Surrogate-model predictions for known or invented materials.

CoRhAsO6 (P-31c) by ML-r2SCAN+U → universal anisotropy index 0.57
CsCeSiTe4 (P212121) by ML-r2SCAN+rVV10 → universal anisotropy index 0.74
C5Li7Te3O2 (P-1) by ML-r2SCAN+rVV10 → universal anisotropy index 3.5
Ba2Sr4NiP2O12 (P21/c) by ML-r2SCAN+U → universal anisotropy index 0.251